Properties predicted by machine learning for possibly hypothetical materials (not simulated directly).

At the ML-r2SCAN+rVV10 with HSE06 band edges level, a Nd₂O₂Se(011̄1)/Cs₂PtCl₆(111) stack (remark: 4f levels left out) shows a valence offset (film less substrate) of 2.40 eV. At the ML-r2SCAN+rVV10 with HSE06 band edges level, Fm-3m Cs2PtCl6(111) on R-3m KSmS2(10-14) (remark: 4f levels left out) shows a valence offset (film less substrate) of -2.02 eV.